Approximate values: calculated results with some random noise added.

The predicted energy of the As-site substitutional defect in the first atomic layer on the In$_{0.5}$Ga$_{0.5}$As side, relative to the primary interface site for As- or P-site N at the In$_{0.5}$Ga$_{0.5}$As-on-InP(001) interface (1.43×10¹⁴ cm⁻²), using approximate DFT (r2SCAN), is about 0.04 eV.
Property: migration barrier for 3D percolation; system: Ga migration by the vacancy mechanism in AlAs (F-43m, zinc-blende, on Al's site, paired with a vacancy of Al, charge -3); approximate DFT (r2SCAN) value: about 1.73 eV.
If approximate DFT (r2SCAN) is used for S migration by the interstitial mechanism in InGaZnO4 (P2/m, ordered crystalline, charge 0), the resulting three-dimensional diffusion barrier (upper limit) is 2.48 eV.
Within approximate hybrid DFT (HSE06), the binding energy for neutral pair from neutral constituents (energy released on pairing) for the complex formed by a S-on-O substitution and an As-on-Si substitution in α-quartz SiO$_{2}$ (P3$_{2}$21) comes to 1.32 eV.
With the approximate hybrid DFT (HSE06) functional, the binding energy for B$_{\mathrm{Si}}$′ + P$_{\mathrm{Si}}$′ -> (B$_{\mathrm{Si}}$-P$_{\mathrm{Si}}$)′′ (energy released on pairing) for B on Si's site next to P on Si's site in alpha-quartz SiO2 (P3221) (remark: the host may rearrange around B_Si–P_Si(-2)) works out to about -0.22 eV.
For reference, the approximate hybrid DFT (HSE06) binding energy for Al$_{\mathrm{Ga}}^{×}$ + Al$_{\mathrm{Zn}}^{•}$ -> (Al$_{\mathrm{Ga}}$-Al$_{\mathrm{Zn}}$)$^{•}$ (energy released on pairing) for the complex formed by an Al-on-Zn substitution and an Al-on-Ga substitution in InGaZnO$_{4}$ (P2/m, atomically ordered alloy) is 0.28 eV.
The approximate DFT (r2SCAN) data give the binding energy for Al$_{\mathrm{Ge}}$′ + As$_{\mathrm{Ge}}^{•}$ -> (Al$_{\mathrm{Ge}}$-As$_{\mathrm{Ge}}$)$^{×}$ (energy released on pairing) for the complex formed by an As-on-Ge substitution and an Al-on-Ge substitution in rutile GeO$_{2}$ as about 0.49 eV.
For the interfacial segregation energy relative to bulk Si$_{0.5}$Ge$_{0.5}$ of interstitial O at the Si$_{0.5}$Ge$_{0.5}$/Si(110) interface (0.6×10¹⁴ cm⁻²) (remark: the alloy is an ordered stand-in), approximate DFT (r2SCAN) yields about 0.04 eV.
Within approximate DFT (r2SCAN), the free energy change per solute atom on segregation from the bulk to grain boundaries for Tl in the Ta matrix (T = 750 K) comes to about -0.4 eV.
The value we adopt for the approximate hybrid DFT (HSE06) (3-/4-) thermodynamic transition level above the valence band edge of the complex formed by a Si-on-Hf substitution and a Ca-on-Hf substitution in monoclinic HfO$_{2}$ (remark: some electrons of Ca_Hf–Si_Hf(-3) may be the host's own; some electrons of Ca_Hf–Si_Hf(-4) may be the host's own; Ca_Hf–Si_Hf(-4) may not be converged) is about 5.58 eV.
The approximate r2SCAN+rVV10 with HSE06 band edges value of the VBO (GaP − Rb$_{2}$S) for GaP (110)/Rb$_{2}$S (110) is about 1.92 eV.
Approximate DFT (r2SCAN) | crystalline Rh on an amorphous Al$_{2}$O$_{3}$ substrate, with 7 O/nm² at the interface (remark: a learned potential made the glass) | W$_{sep}$ (unrelaxed) | 1.80 J m-2
Modelling Al on Si's site next to S on O's site in alpha-quartz SiO2 (P3221) with approximate PBE0, one finds that the (+/0) thermodynamic transition level above the valence band edge is about 1.99 eV.
